# Estimates from a network trained on simulations for real and hypothetical materials (not simulated directly)

Calculations on a film of Os on N-terminated diamond (001) with ML-r²SCAN yield an interface energy E_int of 4.77 J m-2. Calculations on a film of RhSi on CdSe (10-10) with ML-r²SCAN yield an interface energy E_int of 1.41 J m-2. With ML-r²SCAN, we obtain for a film of VB on In2AsP (001) an interface energy E_int of 1.75 J m-2. With ML-r²SCAN, we obtain for PdIn on Ge(111) an interface energy E_int of 0.60 J m-2. Calculations on a film of MgAg on Si (110) with ML-r²SCAN yield an interface energy E_int of 0.89 J m-2. Calculations on VRh on CdSe(10-10) with ML-r²SCAN yield an interface energy E_int of 0.72 J m-2. With ML-r²SCAN, we obtain for a film of Ta2Si on AlP (001) an interface energy E_int of 1.40 J m-2. With ML-r²SCAN, we obtain for a film of ScRh3 on BAs (001) an interface energy E_int of 0.27 J m-2. With ML-r²SCAN, we obtain for a film of RhGe on Si (001), with interfacial Ba an interface energy E_int of 0.30 J m-2. With ML-r²SCAN, we obtain for a film of IrSi on 6H-SiC (000-1) an interface energy E_int of 1.60 J m-2. Calculations on a film of TaGe2 on O-terminated diamond (001) with ML-r²SCAN yield an interface energy E_int of -1.74 J m-2. With ML-r²SCAN, we obtain for Ta on AlSb(110) an interface energy E_int of 0.91 J m-2. With ML-r²SCAN, we obtain for Ni4B3 on c-BN(001) an interface energy E_int of 4.02 J m-2. Calculations on a film of ZrBi on CdZnTe2 (001) with ML-r²SCAN yield an interface energy E_int of 0.22 J m-2. With ML-r²SCAN, we obtain for a film of Pb on CdZnTe2 (110) an interface energy E_int of 0.29 J m-2. Calculations on RuZn3 on ZnTe(110) with ML-r²SCAN yield an interface energy E_int of 0.99 J m-2. With ML-r²SCAN, we obtain for a film of GdSi on InGaP2 (001) an interface energy E_int of -0.66 J m-2. Calculations on a film of PtBi2 on Ge (001) with ML-r²SCAN yield an interface energy E_int of 0.69 J m-2. Calculations on a film of Ti4P3 on H-terminated diamond (001) with ML-r²SCAN yield an interface energy E_int of 1.97 J m-2. With ML-r²SCAN, we obtain for a film of TiZn2 on β-Ga2O3 (001) an interface energy E_int of -0.80 J m-2. Calculations on a film of WIr3 on H-terminated diamond (111) with ML-r²SCAN yield an interface energy E_int of 1.97 J m-2. Calculations on a film of HfNi2Si2 on c-BN (001) with ML-r²SCAN yield an interface energy E_int of 3.48 J m-2. Calculations on a film of ScPd3 on AlSb (001) with ML-r²SCAN yield an interface energy E_int of 0.16 J m-2. Calculations on a film of V3Rh on Si (001), with interfacial S with ML-r²SCAN yield an interface energy E_int of 0.38 J m-2.